Rough figures, taken from calculations and perturbed at random

Formula, Space group, System, Theory, Remark, Result
monoclinic HfO2, P21/c, In on Hf's site next to Y on Hf's site, approximate DFT-HSE06, the host may rearrange around In_Hf–Y_Hf(0), "pairing energy (neutral defects, positive means attraction) 1.02 eV"
hafnium zirconate, Pc, "N-Ta pair (N_O–Ta_Hf), ordered alloy structure", approximate DFT-HSE06, -, "pairing energy ((N_O–Ta_Hf)^{2-} formed from N_O^{-} + Ta_Hf^{-}, positive means attraction) -0.1 eV"
wurtzite gallium mononitride, P63mc, C-F pair (C_N–F_i), approximate DFT-HSE06, C_N–F_i(+1) can rearrange into a lower defect; the host may rearrange around C_N–F_i(+1); C_N–F_i can rearrange into a lower defect; F_i can rearrange into a lower defect, "pairing energy ((C_N–F_i)^{+} formed from C_N^{0} + F_i^{+}, positive means attraction) 2.42 eV"
4H-carborundum, P63mc, substitutional vanadium on the Si site neighboring a Si vacancy, approximate DFT-HSE06, vanadium_Si–v_Si(-4) may not be converged; vanadium_Si–v_Si can rearrange into a lower defect; v_Si(-4) may not be converged; v_Si can rearrange into a lower defect, "pairing energy (Fermi level at the conduction band minimum, positive means attraction) -0.19 eV"
m-zirconium(IV) oxide, -, N-Si pair (N_O–Si_Zr), approximate DFT-HSE06, -, "pairing energy (neutral defects, positive means attraction) 0.86 eV"
corundum (aluminum(III) oxide), -, Ti-Zn pair (Ti_Al–Zn_Al), approximate DFT-HSE06, -, "pairing energy ((Ti_Al–Zn_Al)^{+} formed from Ti_Al^{+} + Zn_Al^{0}, positive means attraction) 0.48 eV"
magnesium monoxide, Fm-3m, N-vacancy pair (N_O–V_O), approximate DFT-HSE06, -, "pairing energy ((N_O–V_O)^{+} formed from N_O^{-} + V_O^{2+}, positive means attraction) 1.25 eV"
hafnon (hafnium(IV) silicate), -, oxygen–silicon divacancy (V_O–V_Si), approximate DFT-HSE06, v_O–v_Si can rearrange into a lower defect; v_Si(-4) may not be converged; v_Si can rearrange into a lower defect, "pairing energy ((V_O–V_Si)^{2-} formed from V_O^{2+} + V_Si^{4-}, positive means attraction) 5.78 eV"